Output of a DFT surrogate for possibly hypothetical materials (not simulated directly)

| Formula | Symmetry | Functional | Hole mass [mₑ] |
|---|---|---|---|
| CaGaNbO5 | C2/c | ML-r2SCAN | 3.02 |
| C8H6IN3Te2S4 | P-1 | ML-r²SCAN+rVV10 | 3.3 |
| Ac2GeI2 | R-3m | ML-r²SCAN+rVV10 | 1.58 |
| C22H24O6S2 | P-1 | ML-r²SCAN+rVV10 | 8.7 |